Estimates, from a fitted model

# ML-estimated stiffness coefficient C44 [GPa]; ML-estimated formation enthalpy [eV per atom]; ML-estimated bulk modulus [GPa]; ML-estimated coefficient of thermal conductivity [W/m·K]
Fe0.85Mn0.15, 118, 0.01, 139, 34.5
LaCoMo, 19.0, -0.04, 90, 6.2
Nb0.49Mo0.51, 56, -0.13, 216, 136
Sn(WO4)2, 29.4, -2.1, 71, 4.47
cubic Y0.41Hf0.59O1.909 [Fm-3m, cubic], 90, -3.9, 176, 2.42
ZrFe, 55, -0.19, 137, 45.9
Ni2MnIn0.96Ga0.04, 89, -0.24, 125, 33.1
CsZnF3, 22.3, -2.9, 43.3, 2.01
Al0.8Co6.32Ti0.704V0.176, 112, -0.20, 182, 18.7
Co3Pt, 93, -0.11, 209, 71
hexagonal Yb0.15Sc0.85 [P63/mmc, hexagonal], 26.8, -0.07, 48.3, 9.2
cubic Pt3Si [Pm-3m, cubic], 75, -0.59, 242, 6.3
Fe0.32Ni0.68, 114, -0.08, 179, 134
Nb0.72Mo0.28, 36.7, -0.07, 195, 63
RbLiO4Se, 14.5, -1.7, 25.7, 1.38
Al0.89B1.98Ge0.02, 47.9, -0.12, 171, 150
FeN0.99O0.01, 80, -0.23, 192, 33.6
Eu3Mg2H10, 32.4, -0.55, 42.4, 6.0
La2K6Er6S15, 26.9, -2.2, 44.7, 2.20
LaCrNi4, 55, -0.19, 130, 12.7
Ti0.4Cr2.6, 95, 0.01, 196, 36.1
Al0.73Sc0.27N, 106, -1.7, 170, 10.9
Sb0.05Y0.95, 28.2, -0.24, 43.8, 5.5
hexagonal YCo4.87Fe0.13 [P6/mmm, hexagonal], 62, -0.16, 129, 20.1